Calculated results with some random noise added

[approximate HSE06] hafnium oxide (HfO₂) (Pca2₁, orthorhombic), La-Sc pair (La_Hf–Sc_Hf) (remark: the host may rearrange around La_Hf–Sc_Hf(0)): E_bind for neutral pair from neutral constituents (energy cost of separating the pair) = 1.04 eV